Machine-learning estimates for known or invented materials (not first-principles results)

With ML-r²SCAN, we obtain for a (0001)-oriented surface of Ca2Ni3Cu (No. 166) a γ_surf of 1.13 J m-2.

With ML-r²SCAN, we obtain for BaCuCd2 (No. 3) a K0 of 38.3 GPa.

Calculations on the interface between NbIr and AlN(000-1) with ML-r²SCAN with HSE06 band edges (remark: this method failed a lab check) yield a ΦBn of 2.22 eV.

Calculations on I in the Al matrix (T = 650 K) with ML-r²SCAN yield a Gibbs free energy of grain boundary segregation of -1.78 eV.

Calculations on amorphous C61Si30Al9 oxide with ML-r²SCAN (remark: a learned potential made the glass) yield an εs of 4.12.

Calculations on a HfN(100) contact to single-layer ZrNCl with ML-r²SCAN+rVV10 with HSE06 band edges (remark: this method failed a lab check) yield a ΦBn of -0.25 eV.

Calculations on ScGdO3 (Ibca) with ML-r²SCAN yield a formation energy of -3.77 eV/atom.

With ML-r²SCAN, we obtain for Nb4Ge3 (No. 220) a formation energy of -0.40 eV/atom.

Calculations on the junction between InP and AlAsSb (87.5% Sb) on InP(001) with ML-HSE06 with spin–orbit coupling (remark: this method failed a lab check) yield a ΔEc (second layer relative to the first layer) of 0.60 eV.

With ML-r²SCAN+rVV10, we obtain for Mg3In2F8 (No. 12) an effective hole mass of 1.51 m_e.

Calculations on Ca6CuSnF16 (No. 194) with ML-r²SCAN+rVV10 yield an estimated band-gap energy of 0.64 eV.

With ML-HSE, we obtain for CuMgBrCl3 (No. 1) an estimated band-gap energy of 2.47 eV.